# Estimates from a network trained on simulations for materials that may not exist

Calculations on Al2GeSb2(210) (P-421m, tetragonal) (from the bulk band edges) with ML-r²SCAN+rVV10 yield an E_vac − E_VBM of 4.8 eV.